ML-r2SCAN+rVV10 gives amorphous SiC:H (58 at.% Si, 11 at.% C and 31 at.% H, 2.246 g/cc) (remark: a learned potential made the glass) an energy of formation of 0.18 eV atom⁻¹.
ML-hybrid DFT (HSE06) predicts that AuCd15O8Te8 (space group P1) has an estimated energy band gap of 0.20 eV.
ML-r2SCAN+U gives CdZnFeF6 (space group C2/c) an effective hole mass of 28.1 m0.
ML-r2SCAN+rVV10 with HSE06 band edges predicts that hexagonal Zn (0001) on an orthorhombic GeS (100) substrate (remark: this method failed a lab check) has a Schottky barrier height for electrons of 0.68 eV.
ML-DFT (r2SCAN) gives a (112) slab of Ga8Pd3Tb3 (space group Immm) a surface formation energy of 1.30 J/m^2.
ML-DFT (r2SCAN) gives Pt5NiMn2 (space group Pbam) a B0 of 215 GPa.
ML-DFT (r2SCAN) gives a (100) slab of PtSc (space group P4/mmm) a workfunction of 4.27 eV.
ML-r2SCAN+rVV10 predicts that MnGe7Te8 (space group R3m) has an average linear thermal expansion coefficient at 300 K of 13.9 ppm/°C.
ML-r2SCAN with HSE06's shift gives amorphous NbSnSeS (atomic ratio Nb:Sn:Se:S = 71:2:18:9) (remark: a learned potential made the glass; this method failed a lab check) an estimated band gap energy by the Tauc method of 2.73 eV.
ML-DFT (r2SCAN) predicts that V3Nb10Mn2Se12S8 (space group P31m) (remark: without LO-TO splitting) has a highest optical phonon frequency at Γ of 386 cm^-1.
ML-r2SCAN+rVV10 with HSE06 band edges predicts that Ga (010) on SnO2 (110) has a Schottky barrier height for electrons of -0.38 eV.
ML-r2SCAN+rVV10 gives a (10-1) slab of Cu2Sc6O (space group P21/c) a workfunction of 3.36 eV.
ML-DFT (r2SCAN) gives Cr5Sc3Ge2B4 (space group P4/nbm) a B0 of 137 GPa.
ML-DFT (r2SCAN) predicts that a (001) slab of Hf2MnCaSe6 (space group I41/amd) has a VBM depth below vacuum of 5.59 eV.
ML-r2SCAN+rVV10 predicts that ZnNO3I (space group Pnma) has an effective hole mass of 3.5 m0.
ML-r2SCAN with HSE06's shift gives amorphous Si–Al–Zr–Y–O–N (24.6 at.% Si, 6.5 at.% Al, 4.8 at.% Zr, 4.4 at.% Y, 28.6 at.% O and 31 at.% N) (remark: a learned potential made the glass; this method failed a lab check) an estimated band gap energy by the Tauc method of 3.85 eV.